Rough figures, taken from calculations and perturbed at random

Formula, Space group, Case, Functional, Remark, Result
silicon, -, Pt_Si-O_i complex, approximate HSE06, -, ε(0/-1) measured down from the conduction band edge -0.16 eV
zinc-blende InP, -, complex of a silicon atom occupying an indium site and a phosphorus vacancy, approximate HSE06, -, binding energy in the neutral charge state 0.4 eV
wurtzite GaN, -, Zn_Ga-V_Ga pair, approximate HSE06, Zn_Ga–v_Ga(+1) can rearrange into a lower defect; the host may rearrange around Zn_Ga–v_Ga(+1); Zn_Ga–v_Ga can rearrange into a lower defect, "complex binding energy, Zn_Ga(0) + v_Ga(+1) → Zn_Ga–v_Ga(+1) 1.77 eV"
"zircon, ZrSiO4", -, nearest-neighbour configuration of the N_O substitutional defect and N at a site normally held by O, approximate HSE06, -, pair binding energy at total charge +1 2.23 eV
polar orthorhombic HfO2, Pca21, Al_Hf-Mg_Hf pair, approximate HSE06, the host may rearrange around Al_Hf–Mg_Hf(0); the host may rearrange around Mg_Hf(0), binding energy with pair and constituents neutral 1.08 eV
h-BN, -, nearest-neighbour pair of the V_B defect and the Mg-on-B substitution, approximate HSE06, Mg_B–v_B(-2) may not be converged; Mg_B–v_B can rearrange into a lower defect; v_B can rearrange into a lower defect, binding energy of the pair in charge state -2 1.61 eV
Al2O3, -, "Fe atom at an interstitial site carrying total charge +2, corundum", approximate HSE06, "At the highest saddle the closed shell isn't the lowest electronic state; If the spin changes on the way, to 4 unpaired electrons, the barrier in r2SCAN could be as low as 3.06 eV; If the spin changes on the way, to 4 unpaired electrons, the barrier in HSE06 could be as low as 2.54 eV; If the spin changes on the way, to 2 unpaired electrons, the barrier in r2SCAN in the smaller cell could be as low as 3.61 eV", hopping barrier for long-range diffusion (along [0 0 1]) 4.9 eV
zinc-blende ZnSe, -, "Ru on interstitial sites carrying total charge 0, unpaired electrons: 2", approximate HSE06, -, migration barrier (in all three dimensions) 0.67 eV
cuprite Cu2O, -, Cl-on-O substitution immediately neighbouring Cl occupying one O site, approximate HSE06, -, neutral complex dissociation energy 1.33 eV
SiGe, -, "N interstitial in the -1 charge state, ordered zinc-blende", approximate r2SCAN, -, rate-limiting migration barrier (in all three dimensions) 1.3 eV
InGaZnO4, P2/m, "H interstitial and Li on the Zn sublattice side by side, an ordered alloy", approximate HSE06, -, neutral binding energy 3.29 eV
TiO2, I41/amd, "+4 state of mobile interstitial Ge, anatase", approximate HSE06, -, activation energy for migration (in all three dimensions) 1.27 eV
beta-Si3N4, P63/m, Al_Si-C_N complex, approximate HSE06, -, reaction energy gain for Al_Si(-1) + C_N(-1) → Al_Si–C_N(-2) -1.32 eV
SrTiO3, I4/mcm, "Mo on interstitial sites with charge +6, tetragonal", approximate HSE06, "In r2SCAN a form with the displaced host atom further from the guest, or the host further rearranged, lies up to 0.1 eV below the lowest compact form", migration barrier (in all three dimensions) 3.57 eV
monoclinic Ga2O3, -, N on O's site next to interstitial Ga, approximate HSE06, N_O–Ga_i(+4) may not be converged, +4/+2 thermodynamic level below the CBM 3.45 eV
rutile SnO2, -, In on the Sn sublattice immediately neighbouring one Al atom in place of a host Sn atom, approximate HSE06, -, ε(-1/-2) referenced to the valence band edge 1.79 eV
bixbyite Y2O3, -, Zr substituting for Y paired with a single Y vacancy at nearest-neighbour distance, approximate HSE06, at or just beyond a band edge in HSE06, ε(-2/-3) above the valence band maximum 5.72 eV
La2O3, P-3m1, "migration of interstitial aluminum, hexagonal, charge +1", approximate HSE06, "The lowest form's or the saddle's largest moves, in the smaller cell and then in HSE06, add up to over 0.8 Å, so HSE06's value is less sure", migration enthalpy (within the (0 0 1) plane) 1.2 eV
"Hf0.5Zr0.5O2 in hafnia's polar orthorhombic form, with Hf and Zr in alternate (001) planes", -, nearest-neighbour configuration of C occupying one O site and a single Mg atom replacing Hf, approximate HSE06, the host may rearrange around Mg_Hf(0), neutral-state association energy 5.54 eV
GaAs, -, "Zr atom at an interstitial site, q = +2, zinc-blende, unpaired electrons: 2", approximate r2SCAN, "The search reached its limit of time before it had tried every likely hop, so a lower path is likelier than usual; If the spin changes on the way, to 0 unpaired electrons, the barrier in r2SCAN could be as low as 1.20 eV; If the spin changes on the way, to 0 unpaired electrons, the barrier in HSE06 could be as low as 1.32 eV", activation energy for migration (in all three dimensions) 2.16 eV
4H-SiC, P63mc, S on the C sublattice in the first coordination shell of the Be_Si substitutional defect, approximate HSE06, -, "complex binding energy, Be_Si(-2) + S_C(+2) → Be_Si–S_C(0) 3.54 eV"
In2O3, Ia-3, "B_i [+3], bixbyite", approximate r2SCAN, -, migration barrier (in all three dimensions) 2.26 eV
rutile GeO2, -, Al_Ge–V_Ge complex [-5], approximate r2SCAN, "The guest and the vacancy have formal charges of one sign, so they may repel, and be kept together only by the definition", migration barrier (along [1 -1 0]) 2.95 eV
bulk 2H-MoS2, -, Cl_S-Cl_S complex, approximate HSE06, -, binding energy of the neutral pair 0.22 eV